AgPdRhO4 [Imma] by ML-r2SCAN (remark: without LO-TO splitting) -> highest Γ-point phonon frequency 606 cm-1
MnGe2F12 [P-1] by ML-PBEsol+U (remark: without LO-TO splitting) -> highest Γ-point phonon frequency 737 cm-1
FrLi7Gd8Te16 [Pbcm] by ML-r2SCAN+rVV10 (remark: without LO-TO splitting) -> highest Γ-point phonon frequency 325 cm-1
Nb3YRa2O6 [C2/c] by ML-r2SCAN (remark: without LO-TO splitting) -> highest Γ-point phonon frequency 620 cm-1
Br2O5 [P21/c] by ML-r2SCAN (remark: without LO-TO splitting) -> highest Γ-point phonon frequency 959 cm-1
Cs2OHCl [P21/m] by ML-r2SCAN (remark: without LO-TO splitting) -> highest Γ-point phonon frequency 3257 cm-1
Hf3NdS6 [I41/amd] by ML-r2SCAN (remark: without LO-TO splitting) -> highest Γ-point phonon frequency 369 cm-1
Ti4Bi8O21 [C2] by ML-r2SCAN (remark: without LO-TO splitting) -> highest Γ-point phonon frequency 800 cm-1
BeSiP2 [Pna21] by ML-HSEsol (remark: without LO-TO splitting) -> highest Γ-point phonon frequency 622 cm-1
Ag2MgF8 [I422] by ML-r2SCAN (remark: without LO-TO splitting) -> highest Γ-point phonon frequency 615 cm-1
IrLaSr2O6 [R-3] by ML-r2SCAN (remark: without LO-TO splitting) -> highest Γ-point phonon frequency 725 cm-1
GaMnNd3Se7 [P63] by ML-r2SCAN (remark: without LO-TO splitting) -> highest Γ-point phonon frequency 274 cm-1